At the ML-r²SCAN+rVV10 level, a (01-15) slab of CaNa$_{4}$As$_{2}$ (space group R-3m) shows an ionization energy of 2.82 eV.
According to ML-r²SCAN+rVV10, a (011) slab of ordered Mg$_{0.5}$Zn$_{0.5}$Te (space group Pmc2$_{1}$) has an ionization energy of 5.82 eV.
At the ML-r2SCAN level, a (101) slab of ordered Cs$_{0.5}$K$_{0.5}$OH (space group P2$_{1}$) shows an ionization energy of 3.88 eV.
At the ML-r2SCAN level, the (110) surface of Mg3Nb2O8 (space group C2/c) shows an ionization energy of 7.19 eV.
According to ML-r2SCAN, the (100) surface of BaGeF6 (space group Fm-3m) has an ionization energy of 9.40 eV.
At the ML-r²SCAN+U+rVV10 level, a (010) slab of olivine FeMnSiO$_{4}$ shows an ionization energy of 4.84 eV.
According to ML-r2SCAN, a (11-20) slab of Zn$_{5}$TiHf$_{2}$TeS$_{10}$ (space group R3m) has an ionization energy of 5.67 eV.
According to ML-r2SCAN, the (100) surface of Li6O2(O2) (space group P2/m) has an ionization energy of 3.70 eV.
According to ML-r²SCAN+rVV10, a (10-10) slab of Cd$_{3}$LiSr$_{3}$Cs$_{6}$AtI$_{18}$ (space group P-3m1) has an ionization energy of 5.71 eV.
According to ML-r2SCAN, the (001) surface of Ag2Cu2O3 (space group I41/amd) has an ionization energy of 4.93 eV.
At the ML-r²SCAN+rVV10 level, a (111) slab of ordered Mg$_{3}$As$_{1.5}$P$_{0.5}$ (space group Ia-3) shows an ionization energy of 4.46 eV.
According to ML-r2SCAN, a (010) slab of PbCo$_{2}$La$_{3}$O$_{6}$ (space group C2/m) has an ionization energy of 3.37 eV.
At the ML-r2SCAN level, a (100) slab of CaPdPO$_{5}$H (space group P2$_{1}$2$_{1}$2$_{1}$) shows an ionization energy of 5.66 eV.
At the ML-r²SCAN+rVV10 level, a (100) slab of VCa$_{2}$N$_{3}$ (space group Cmc2$_{1}$) shows an ionization energy of 2.96 eV.
According to ML-r²SCAN+rVV10, a (10-10) slab of CdCs$_{6}$S$_{4}$ (space group P6$_{3}$mc) has an ionization energy of 2.46 eV.
According to ML-r²SCAN+rVV10, the orthorhombic Ag2HgS2Se2Ti (110) surface (space group Pmn21) has an ionization energy of 5.80 eV.